ML estimates for real and hypothetical materials.

Q: What does ML-HSE06 give for H6W2C18S11 in P1?
A: The high-frequency dielectric constant is 5.6.

Q: What does ML-r2SCAN give for Ca3 Cs3 Ga1 P4 in P6_3mc?
A: The high-frequency dielectric constant is 5.9.

Task: estimate the ML-r2SCAN result for I1 K1 O4 in I4_1/a.
Answer: high-frequency dielectric constant ε∞ (r2SCAN) 2.6

Task: estimate the ML-HSE06 result for Ca1 Mg1 P2 Sr1 in Cmc2_1.
Answer: high-frequency dielectric constant 7.0

Task: estimate the ML-r²SCAN+rVV10 and HSE06 result for C8H3Cl2FN2 in P2_1/c.
Answer: high-frequency dielectric constant 3.1

Q: What does ML-r2SCAN give for Ca1 Li1 O9 Ta1 Ti1 W1 in P2_1/c?
A: The high-frequency dielectric constant is 5.0.

Q: What does ML-r²SCAN+U and HSE06 give for Cr1 Fe1 Li2 O4 in C2/m?
A: The high-frequency dielectric constant is 4.4.

Task: estimate the ML-r²SCAN+U and HSE06 result for Ga2 Hg1 O6 Sn1 in R3.
Answer: high-frequency dielectric constant 4.4

Q: What does ML-HSE06 give for Fe1 Na2 Se2 in Cmc2_1?
A: The high-frequency dielectric constant is 5.0.

Task: estimate the ML-HSE06, on the structure from r²SCAN result for O3 Sc1 Tl1 in Pnma.
Answer: ε∞ (HSE06) 5.2

Q: What does ML-r2SCAN give for Ga2 Si1 Te5 in I-42d?
A: The high-frequency dielectric constant ε∞ (r2SCAN) is 9.

Q: What does ML-HSE06 give for Cl6 Li2 Re1 in P-62m?
A: The high-frequency dielectric constant is 3.4.

Q: What does ML-r²SCAN and r²SCAN+rVV10 give for K1 Nd1 S2 in R-3m?
A: The high-frequency dielectric constant is 4.6.

Task: estimate the ML-r²SCAN and HSE06 result for Ba1 Ni1 O4 in I4_1/amd.
Answer: high-frequency dielectric constant 3.9

Task: estimate the ML-r2SCAN result for Bi2 S1 Se1 Te1 in Cmmm.
Answer: high-frequency dielectric constant ε∞ (r2SCAN) 19

Task: estimate the ML-r²SCAN and r²SCAN+rVV10 result for As1 Se3 Y3 in I4_132.
Answer: high-frequency dielectric constant 7.9